Estimated by a model fitted to DFT

estimated HSE gives the complex formed by indium substituting for gallium and fluorine substituting for phosphorus (InGa–FP) in 3C-gallium phosphide (remark: shallow levels aren't counted) a (+/0) thermodynamic transition level above the valence band edge of 0.96 eV.
ML-predicted HSE gives the complex formed by chlorine substituting for oxygen and calcium substituting for lanthanum (ClO–CaLa) in hexagonal lanthana in No. 164 (remark: shallow levels aren't counted) a (3+/2+) thermodynamic transition level above the valence band edge of 0.34 eV.
estimated HSE predicts that interstitial Cu next to interstitial Na in monoclinic HfO2 in P21/c (remark: shallow levels aren't counted) has a (-/2-) thermodynamic transition level above the valence band edge of 5.67 eV.
ML-predicted HSE gives the complex formed by a copper interstitial and sulfur substituting for oxygen (Cu_i–S_O) in monoclinic zirconium dioxide (remark: shallow levels aren't counted) a (6+/4+) thermodynamic transition level above the valence band edge of 1.04 eV.
estimated HSE predicts that the complex formed by rhenium substituting for gallium and hafnium substituting for gallium (ReGa–HfGa) in wurtzite gallium nitride in No. 186 (remark: shallow levels aren't counted) has a (4+/3+) thermodynamic transition level above the valence band edge of 0.15 eV.
surrogate HSE predicts that the complex formed by iodine substituting for sulfur and calcium substituting for zinc (IS–CaZn) in sphalerite (zinc sulphide) (remark: shallow levels aren't counted) has a (+/-) thermodynamic transition level above the valence band edge of 3.19 eV.
ML-estimated HSE predicts that the complex formed by antimony substituting for silicon and sulfur substituting for nitrogen (SbSi–SN) in beta-silicon nitride (remark: shallow levels aren't counted) has a (2+/0) thermodynamic transition level above the valence band edge of 2.38 eV.
ML-predicted HSE gives Ge on Al's site next to Li on Al's site in alpha-Al2O3 in R-3c (remark: shallow levels aren't counted) a (+/0) thermodynamic transition level above the valence band edge of 0.85 eV.
ML-HSE gives the complex formed by a sodium interstitial and tantalum substituting for silicon (Na_i–Ta_Si) in Si2N2O (disilicon dinitride oxide) in No. 36 (remark: shallow levels aren't counted) a (0/2-) thermodynamic transition level above the valence band edge of 5.59 eV.
ML-HSE predicts that the complex formed by a chlorine interstitial and hafnium substituting for zinc (Cl_i–Hf_Zn) in B4 zinc oxide (remark: shallow levels aren't counted) has a (3+/2+) thermodynamic transition level above the valence band edge of 2.35 eV.
ML-predicted HSE predicts that the complex formed by a hydrogen interstitial and potassium substituting for silicon (H_i–K_Si) in 3C-silicon carbide (remark: shallow levels aren't counted) has a (0/-) thermodynamic transition level above the valence band edge of 1.07 eV.
estimated HSE predicts that the complex formed by sodium substituting for tungsten and molybdenum substituting for tungsten (NaW–MoW) in tungstenite (tungsten disulfide) in No. 194 (remark: shallow levels aren't counted) has a (-/2-) thermodynamic transition level above the valence band edge of 0.7 eV.